ML estimates for known or invented materials (not calculations):

Compound; Space group; Method; Remark; Highest Γ-point phonon frequency [cm^-1]
HfZrCo2Sb2; Pm; ML-r²SCAN; without LO-TO splitting; 255
Sr2Zn2O2PoS; P3m1; ML-r²SCAN; without LO-TO splitting; 585
Sr2Cu3; Cmce; ML-r²SCAN; without LO-TO splitting; 195
Cd2Se5; C2/c; ML-r2SCAN+rVV10; without LO-TO splitting; 262
ZnNiTe2; P6_3/mmc; ML-PBEsol+U; without LO-TO splitting; 217
RaPb4O5; P4/n; ML-HSEsol; without LO-TO splitting; 567
Y2FeRhGa4; Amm2; ML-r²SCAN; without LO-TO splitting; 237
Rb3ZnNi2F9; P-3m1; ML-r2SCAN+U; without LO-TO splitting; 490